Q: What does ML-r²SCAN give for orthorhombic Al₂N₂O₃SiSr in P2₁2₁2₁?
A: The vibrational free energy (100 K) is 88.6 meV/atom.

Q: What does ML-HSE06 + spin-orbit coupling give for the In₀.₁₈₇₅Ga₀.₈₁₂₅As₀.₆₈₇₅Sb₀.₃₁₂₅/In₀.₃₇₅Al₀.₄₃₇₅Ga₀.₁₈₇₅As heterojunction on InP(001)?
A: The predicted first layer's gap is 0.56 eV.